Output of a DFT surrogate for possibly hypothetical materials.

[ML-DD-r²SCANH with spin-orbit coupling] YCr₃Te₆ (space group P2₁/m, #11): DD-r²SCANH E_g(min. direct) − E_g(fundamental) = 0.110 eV
[ML-DD-r²SCANH with spin-orbit coupling] CaZnSiN6 (space group Cmce): DD-r²SCANH E_g(min. direct) − E_g(fundamental) = 0.047 eV
[ML-DD-r²SCANH with spin-orbit coupling] GdZn₃H₉ (space group P2₁/m, #11): DD-r²SCANH E_g(min. direct) − E_g(fundamental) = 0.126 eV
[ML-DD-r²SCANH with spin-orbit coupling] K₃AsSe₃ (space group P2₁3, #198): DD-r²SCANH E_g(min. direct) − E_g(fundamental) = 0.011 eV